ML-r2SCAN gives Mg<sub>3</sub>Al<sub>4</sub>Ag<sub>2</sub>SnTe<sub>8</sub>S<sub>4</sub> (C2/c) (remark: without LO-TO splitting) a highest optical phonon frequency at Γ of 439 cm⁻¹.

ML-r2SCAN with hybrid band edges gives amorphous Ga<sub>2</sub>O<sub>3</sub> on AlGaAs<sub>2</sub> (remark: a learned potential made the glass; this method failed a lab check) a ΔE<sub>c</sub> (insulator minus the semiconductor) of -0.85 eV.

ML-r2SCAN predicts that Hf<sub>6</sub>MnSn<sub>2</sub> (P-62m) has a plasma energy ħω_p of 2.74 eV.

ML-r2SCAN, with HSE06's ε∞ predicts that Sb<sub>2</sub>VS<sub>6</sub> (C2/c) has a total (electronic + ionic) dielectric constant of 27.5.

ML-r2SCAN gives CaRuBiF (P4/nmm) a B<sub>0</sub> of 72 GPa.

ML-r2SCAN+rVV10 predicts that BaRaZrO<sub>4</sub> (I4/mmm) has a direction-averaged phonon thermal conductivity of the isotopically pure crystal at 300 K from the Boltzmann transport equation with r2SCAN of 3.5 W/(m K).

ML-r2SCAN+rVV10 gives CsDyBi<sub>2</sub>Se<sub>5</sub> (Pnma) a formation energy from the elements of -1.16 eV atom⁻¹.

ML-r2SCAN gives Ti<sub>4</sub>GaSiC<sub>2</sub> (P2/m) an average linear thermal expansivity at T = 300 K of 7.6 ×10⁻⁶ K⁻¹.

ML-r2SCAN+rVV10 gives single-layer MoS<sub>2</sub> contacted by Re (10-10) an unrelaxed separation energy per unit area of 1.85 J/m2.

ML-r2SCAN gives CrRh<sub>5</sub>Cu<sub>2</sub> (I4/mmm) a plasma energy ħω_p of 5.01 eV.

ML-r2SCAN predicts that PrHf<sub>18</sub>Zr<sub>3</sub>In<sub>8</sub>Co (P1) has a plasma energy ħω_p of 1.99 eV.

ML-r2SCAN predicts that Y<sub>19</sub>Mg<sub>9</sub>SbPt<sub>11</sub>Rh<sub>3</sub> (P-6m2) has a plasma energy ħω_p of 2.10 eV.

ML-r2SCAN+rVV10 predicts that amorphous Al91Pb9 oxide (remark: a learned potential made the glass) has a Young's modulus of 134 GPa.

an ML model of a learned potential gives amorphous 63.9SiO<sub>2</sub>–20.4Ta<sub>2</sub>O<sub>5</sub>–15.6La<sub>2</sub>O<sub>3</sub> (mol%) a density (d) of 4.88 g/cm³.

ML-HSE06 gives K<sub>6</sub>MgNi<sub>3</sub>O<sub>7</sub> (P1) an estimated VBM–CBM gap of 3.30 eV.

ML-r2SCAN+U+rVV10 and HSE06 predicts that MnSb<sub>2</sub>F<sub>12</sub> (P-1) has an ion-clamped dielectric constant of 2.14.